Surrogate-model predictions:

We ran ML-r²SCAN on Ca$_2$ScGaO$_5$ (space group Ima2, #46) and found that its estimated VBM–CBM gap is 3.60 eV.